* tetragonal AlGa2Mn5 (P4/mmm, No. 123): ML-PBEsol electrical resistivity at 300 K 49 micro-ohm cm
* ZrTi2SnCo (R3m): ML-r2SCAN electrical resistivity at 300 K 79 micro-ohm cm
* trigonal Co9Cr9V3Al2C8 (P3, No. 143): ML-r2SCAN electrical resistivity at 300 K 107 micro-ohm cm
* VCrSi6Mo8 (Amm2): ML-r2SCAN electrical resistivity at 300 K 64 micro-ohm cm
* tetragonal Ga3Ag5Ba2 (P-4m2, No. 115): ML-PBEsol electrical resistivity at 300 K 50 micro-ohm cm
* tetragonal Ru4Cu9Sr (I4/mcm, No. 140): ML-r2SCAN electrical resistivity at 300 K 29.0 micro-ohm cm
* cubic Au2Sc (Fd-3m, No. 227): ML-r2SCAN electrical resistivity at 300 K 26.1 micro-ohm cm
* cubic Mg2La (Fd-3m, No. 227): ML-r2SCAN electrical resistivity at 300 K 59 micro-ohm cm
* cubic Zr4GeN3 (Pm-3m, No. 221): ML-r2SCAN electrical resistivity at 300 K 35.4 micro-ohm cm
* tetragonal Pd2CuSi2 (I4/mmm, No. 139): ML-PBEsol electrical resistivity at 300 K 13.3 micro-ohm cm
* orthorhombic HfY2C3 (Immm, No. 71): ML-r2SCAN electrical resistivity at 300 K 33.3 micro-ohm cm
* Sc2CdC (P63/mmc): ML-r2SCAN electrical resistivity at 300 K 36.0 micro-ohm cm
* tetragonal RuYSi (I4_1md, No. 109): ML-PBEsol with spin–orbit coupling electrical resistivity at 300 K 83 micro-ohm cm
* rhombohedral Mn12Ge5 (R32, No. 155): ML-r2SCAN electrical resistivity at 300 K 156 micro-ohm cm
* CaBe2Ge2-type Ni2NdAs2: ML-r2SCAN electrical resistivity at 300 K 32.5 micro-ohm cm
* cubic InMgCa2 (Fm-3m, No. 225): ML-r2SCAN electrical resistivity at 300 K 20.0 micro-ohm cm
* YZr4B (P6/mmm): ML-r2SCAN electrical resistivity at 300 K 67 micro-ohm cm
* monoclinic Pd4GaAl7Mn4Y2 (C2, No. 5): ML-r2SCAN electrical resistivity at 300 K 70 micro-ohm cm
* orthorhombic IrLaC2 (Amm2, No. 38): ML-r2SCAN electrical resistivity at 300 K 65 micro-ohm cm
* tetragonal RuCa3O5 (P4/mbm, No. 127): ML-r2SCAN electrical resistivity at 300 K 76 micro-ohm cm
* orthorhombic Hf4B3C2 (Cmcm, No. 63): ML-r2SCAN electrical resistivity at 300 K 24.7 micro-ohm cm
* HfRuIrGa (F-43m): ML-r2SCAN electrical resistivity at 300 K 15.8 micro-ohm cm
* Ti7Ge (Cccm): ML-r2SCAN electrical resistivity at 300 K 138 micro-ohm cm
* cubic Pd3Mg (Pm-3m, No. 221): ML-r2SCAN electrical resistivity at 300 K 12.4 micro-ohm cm